* La7Ce8Si3Sb3O40 (P1), Sb and La on each other's sites, charge: 0: ML-DFT-r2SCAN formation energy of a close antisite pair 2.10 eV
* TiMnBi (P63mc), Mn and Ti on each other's sites, charge: 0: ML-DFT-r2SCAN formation energy of a close antisite pair 0.64 eV
* LiAl$_2$TiTe$_6$ (P-3m1), Al–Ti exchange defect, charge: 0: ML-r2SCAN+rVV10 formation energy of a close antisite pair 0.57 eV
* Cu2ZnZrS4 (I-42m), Zn and Cu on each other's sites, charge: 0: ML-DFT-r2SCAN formation energy of a close antisite pair 0.17 eV
* germanium phosphide (I4mm), P–Ge exchange defect, charge: 0: ML-DFT-r2SCAN formation energy of a close antisite pair 0.59 eV
* Mn$_2$In (P6$_3$/mmc), In–Mn exchange defect, charge: 0: ML-DFT-r2SCAN formation energy of a close antisite pair 0.61 eV
* sodium disilicate (Pbam), Na–Si exchange defect, charge: 0: ML-DFT-r2SCAN formation energy of a close antisite pair 3.85 eV
* GaSn (P6$_3$/mmc), Ga–Sn exchange defect, charge: 0: ML-DFT-r2SCAN formation energy of a close antisite pair 0.47 eV
* TiPt$_3$Sb$_5$ (P1), Ti–Pt exchange defect, charge: 0: ML-DFT-r2SCAN formation energy of a close antisite pair 1.54 eV
* Ba2SrB6O12 (R-3), Ba and Sr on each other's sites, charge: 0: ML-DFT-r2SCAN formation energy of a close antisite pair 0.57 eV
* RaBe$_2$P$_2$ (I4/mmm), Ra–Be exchange defect, charge: 0: ML-DFT-r2SCAN formation energy of a close antisite pair 5.90 eV
* BaNb2O6 (P21/c), Nb and Ba on each other's sites, charge: 0: ML-DFT-r2SCAN formation energy of a close antisite pair 5.12 eV